Calculated results with some random noise added

formula  case  functional  remark  result
4H-SiC  Ga_Si-V_Si pair carrying total charge -2, unpaired electrons: 3  approximate r2SCAN  The lowest form has the vacancy as far from the guest as the definition allows, so they may repel, and be kept together only by the definition; At the lowest form or the saddle a carrier is only weakly bound, and spreads over much of the supercell; If the spin changes on the way, to 1 unpaired electrons, the barrier in r2SCAN could be as low as 3.64 eV; If the spin changes on the way, to 1 unpaired electrons, the barrier in HSE06 could be as low as 3.52 eV  migration energy (within the (0 0 1) plane) 4.09 eV
β-Si3N4  Cr on interstitial sites with charge +2, unpaired electrons: 4  approximate r2SCAN  -  activation energy for migration (along [0 0 1]) 0.05 eV